Surrogate-model predictions:

monoclinic Mo₂MgBa₃O₉ [C2, #5]; ML-r2SCAN+U; hole effective mass mh* 3.5 mₑ
monoclinic Re₆PSe₁₁Cl₃ [C2/m, #12]; ML-r2SCAN+rVV10; hole effective mass mh* 2.04 mₑ
monoclinic Fr₂OHF [P2₁/m, #11]; ML-r2SCAN+rVV10; hole effective mass mh* 5.6 mₑ
cubic Dy₃Sb₅O₁₂ [I4̄3m, #217]; ML-r2SCAN, averaged at 300 K, over all directions; avg. mh* 6.0 mₑ
trigonal SrCaC₂O₆ [P321, #150]; ML-r2SCAN meta-GGA; hole effective mass mh* 3.3 mₑ
tetragonal PtLi₃NaO₄ [I4₁/a, #88]; ML-r2SCAN meta-GGA; hole effective mass mh* 5.4 mₑ
tetragonal Pa₂Ba₂RbKO₈ [I4mm, #107]; ML-r2SCAN meta-GGA; hole effective mass mh* 1.97 mₑ
cubic NpScRa₂O₆ [Fm3̄m, #225]; ML-r2SCAN meta-GGA; hole effective mass mh* 8.1 mₑ